Estimates from a network trained on simulations for known or invented materials

| Formula | Space group | Method | Remark | Result |
|---|---|---|---|---|
| ThTiO4 | No. 12 | ML-r²SCAN | - | incompressibility 154 GPa |
| Ni2In3–6H-SiC(0001) interface | - | ML-r2SCAN with HSE06 band edges | this method failed a lab check | n-type Schottky barrier 1.0 eV |
| VSn2–diamond(100) interface | - | ML-r2SCAN with HSE06 band edges | this method failed a lab check | n-type Schottky barrier 4.2 eV |
| Al(100)/Ag2O(100) | - | ML-r2SCAN+rVV10 with HSE06 band edges | this method failed a lab check | n-type Schottky barrier -0.1 eV |